formula & symmetry & theory & result \\
\hline
N$_2$Se$_2$S & No. 12 & ML-r2SCAN meta-GGA & high-frequency dielectric constant ε$_∞$ (r2SCAN) 8 \\
Y7Nb6Bi7O36 & P1 & ML-r2SCAN meta-GGA & high-frequency dielectric constant ε$_∞$ (r2SCAN) 5.2 \\
ordered Ga$_{0.75}$Sc$_{0.25}$N & No. 215 & ML-HSE06 hybrid DFT & optical dielectric constant 5.4 \\
Pb$_2$FeVO$_6$ & No. 225 & ML-r2SCAN meta-GGA & high-frequency dielectric constant ε$_∞$ (r2SCAN) 9 \\